K2ThBr4Cl2 [P-1] by ML-r²SCAN+rVV10 -> predicted minimum vertical band gap in the presence of SOC 4.41 eV
Mn3Al [Fm-3m] by ML-r2SCAN -> imaginary part of the interband dielectric function at 1 eV 17.7
Si15H20Cl2NRh [P2_1/m] by ML-r²SCAN+rVV10 -> cohesive energy (E_coh) 3.60 eV atom⁻¹
Y6MnIr2 [P6_3/mmc] by ML-r²SCAN+rVV10 -> Fermi-level spin polarization -2 %
La2NBr [R-3m] by ML-r²SCAN+rVV10 -> E-modulus 98 GPa
Ba3Nb6V2Co8O32 [R-3] by ML-r²SCAN+U and HSE06 -> IIR of the strongest band 8241 km/mol
Ba2GaGe2Bi8 [Pmm2] by ML-r²SCAN+rVV10 -> elastic stiffness constant C12 30 GPa
CaZn2Ga4Co5Pt2 [P-4m2] by ML-r2SCAN -> ε1 at 633 nm -4.7
NaTlS [P4/nmm] by ML-r2SCAN -> Fröhlich electron-phonon coupling parameter for holes 2.01
AgBiF4 [I4_1md] by ML-r²SCAN shifted to the HSE06 gap -> threshold energy for direct absorption of 1 per micrometer 4.87 eV
BeO(11-20) covered by CsS(101) by ML-r²SCAN+rVV10 with HSE06 band edges -> CBO (film relative to the substrate) -2.52 eV
La3Ga4In2 [C2/m] by ML-r2SCAN -> imaginary part of the interband dielectric function at 5 eV 9.1
Mg2HfAu9 [R-3m] by ML-r2SCAN -> maximum ρλ over the transport axes 18.3 ×10⁻¹⁶ Ω m²
BaSrCuO3 [C2/m], temp. 300 K by ML-r2SCAN -> κ-weighted median phonon relaxation time 11.4 ps
Mn2Be7Hg5Te14 [P-42m] by ML-r²SCAN+rVV10 shifted to the HSE06 gap -> predicted absorption onset energy minus bandgap 0.198 eV
cesium hydrogen sulfide [P2_1/m] by ML-r²SCAN+rVV10 shifted to the HSE06 gap -> RI at 589 nm 1.79